Estimated by a model fitted to DFT

1. P-6m2 GaSe(0001) on P21/c Ag2SiS3(10-1): ML-r2SCAN+rVV10 ideal work of separation (W_sep) 0.2 J/m^2
2. Pm-3m TbZn(110) on P63/mmc Ti(10-10): ML-r2SCAN+rVV10 ideal work of separation (W_sep) 3.1 J/m^2
3. cubic Nb (110)/tetragonal TaAs (001) junction: ML-r2SCAN+rVV10 ideal work of separation (W_sep) 4.9 J/m^2
4. hexagonal BaAg5 (10-10)/cubic MgAu (110) junction: ML-r2SCAN+rVV10 ideal work of separation (W_sep) 1.6 J/m^2
5. hexagonal Lu (10-10)/orthorhombic Na2PtO2 (011) junction: ML-r2SCAN+rVV10 (remark: this method failed a lab check: work of separation) ideal work of separation (W_sep) 1.4 J/m^2
6. Fm-3m Ca(111) on P-4m2 AlInP2(100) [zincblende (110)]: ML-r2SCAN+rVV10 (remark: this method failed a lab check: work of separation) ideal work of separation (W_sep) 1.8 J/m^2
7. orthorhombic BaAg2 (011)/hexagonal BaNiO3 (10-10) junction: ML-r2SCAN+rVV10 (remark: this method failed a lab check: work of separation) ideal work of separation (W_sep) 1.8 J/m^2
8. orthorhombic LiC (101)/tetragonal HgCdTe2 (100) [zincblende (110)] junction: ML-r2SCAN+rVV10 ideal work of separation (W_sep) 0.3 J/m^2
9. LiGaO2 (100)–Pd (001) interface: ML-r2SCAN+rVV10 (remark: this method failed a lab check: a work of adhesion's change between two substrates) separation work 1.8 J/m^2
10. cubic TaN (100)/cubic LuPd (100) junction: ML-r2SCAN+rVV10 ideal work of separation (W_sep) 2.8 J/m^2
11. Fddd TiSi2(111) on P-6m2 WC(11-20): ML-r2SCAN+rVV10 ideal work of separation (W_sep) 3.5 J/m^2
12. orthorhombic Fe3Al2Si4 (001)/cubic Ni (100) junction: ML-r2SCAN+rVV10 ideal work of separation (W_sep) 4.7 J/m^2
13. CaF2 (110)–Cu (001) interface: ML-r2SCAN+rVV10 (remark: this method failed a lab check: a work of adhesion's change between two substrates) separation work 0.5 J/m^2
14. cubic MgPd (111)/cubic CdTe (111)B junction: ML-r2SCAN+rVV10 (remark: this method failed a lab check: work of separation) ideal work of separation (W_sep) 1.7 J/m^2
15. hexagonal MgB2 (10-11)/cubic Nb (110) junction: ML-r2SCAN+rVV10 ideal work of separation (W_sep) 3.6 J/m^2
16. cubic Na (110)/trigonal Ti3O (0001) junction: ML-r2SCAN+rVV10 ideal work of separation (W_sep) 1.3 J/m^2
17. Nb2C (0001)–Sr (111) interface: ML-r2SCAN+rVV10 (remark: this method has passed no lab check, and failed one on pairs that react) separation work 2 J/m^2
18. Cmcm VB(111) on Fm-3m CaSe(100): ML-r2SCAN+rVV10 (remark: this method failed a lab check: work of separation) ideal work of separation (W_sep) 1.1 J/m^2
19. YPO4 (100)–K (110) interface: ML-r2SCAN+rVV10 (remark: this method failed a lab check: a work of adhesion's change between two substrates) separation work 0.6 J/m^2
20. cubic AuZn (111)/GaSe (0001) [P6_3/mmc] junction: ML-r2SCAN+rVV10 (remark: this method failed a lab check: work of separation) ideal work of separation (W_sep) 0.5 J/m^2
21. cubic BaTe (100)/hexagonal AlN (10-10) junction: ML-r2SCAN+rVV10 ideal work of separation (W_sep) 1.4 J/m^2
22. orthorhombic Cu3Al (100)/cubic V (100) junction: ML-r2SCAN+rVV10 ideal work of separation (W_sep) 3.3 J/m^2
23. hexagonal MoS2 (0001)/orthorhombic HfGeTe4 (010) junction: ML-r2SCAN+rVV10 ideal work of separation (W_sep) 0.2 J/m^2
24. hexagonal C (0001)/cubic GeTe (111) junction: ML-r2SCAN+rVV10 (remark: this method failed a lab check: work of separation) ideal work of separation (W_sep) 0.3 J/m^2